Estimated by a model fitted to DFT

Task: estimate the estimated r2SCAN+rVV10 result for NiAl (111)/Dy (0001).
Answer: work of interfacial separation 3.4 J/m²

Task: estimate the estimated r2SCAN+rVV10 result for Fm-3m Al(111) on P63mc CdSe(0001)A (remark: this method failed a lab check: work of separation).
Answer: work of interfacial separation 0.8 J/m²

Task: estimate the estimated r2SCAN+rVV10 result for ScB2 (0001)/TlI (111) (remark: this method failed a lab check: work of separation).
Answer: work of interfacial separation 1.3 J/m²

Q: What does estimated r2SCAN+rVV10 give for PtS2 (0001)/MgSiAs2 (100)?
A: The work of interfacial separation is 0.5 J/m².